According to ML-HSE06 with spin-orbit coupling where it matters, over all directions, BiIn₄Sb₃O₁₆ (P1̄, #2) (carriers: electrons) has a mean electron mass of 0.241 m_e.
At the ML-r2SCAN+rVV10 with HSE06 band edges level, N on Se's site in ScInSe2 (R3m) (remark: further charges may be stable) shows a transition level above valence band (0/-1) of 0.01 eV.
According to ML-HSE06 + SOC, a Zn₀.₁₈₇₅Cd₀.₈₁₂₅S/ZnS₀.₆₈₇₅Te₀.₃₁₂₅ heterostructure (substrate: GaAs₀.₆₂₅P₀.₃₇₅(001)) (remark: this method failed a lab check) has a hole barrier from the first layer into the second of -0.95 eV.
According to an ML model of a dielectric-dependent hybrid + SOC, a Sr₀.₅Ca₀.₅SnO₃/LaGa₀.₇₅Sc₀.₂₅O₃ heterostructure (substrate: LaAl₀.₂₅Sc₀.₇₅O₃(001)) (remark: this method failed a lab check) has a hole barrier from the first layer into the second of -0.69 eV.
According to ML-r2SCAN with HSE06 band edges, the tellurium vacancy (V_{Te}) in Li₂BaTe₂ (Pnma, #62) (remark: further charges may be stable) has a transition level above valence band (+1/0) of 1.93 eV.
According to ML-r2SCANh, MoBe₄Cd₃Sn₈P₁₆ (I4̄, #82) (remark: without LO-TO splitting) has a top optical phonon of 508 cm-1.
According to ML-HSE06 + SOC, a Si₀.₅₉₃₇₅Ge₀.₂₈₁₂₅Sn₀.₁₂₅/Si₀.₈₇₅Ge₀.₁₂₅ heterostructure (substrate: Si₀.₇₅Ge₀.₂₅(001)) (remark: this method failed a lab check) has a hole barrier from the first layer into the second of 0.53 eV.
At the ML-r2SCAN+rVV10 with HSE06 band edges level, the strontium vacancy (V_{Sr}) in SrSn₂P₂ (P6₃/mmc, #194) (growth conditions giving the lowest defect formation energy) (remark: further charges may be stable) shows a formation energy with Fermi level in mid gap of 0.53 eV.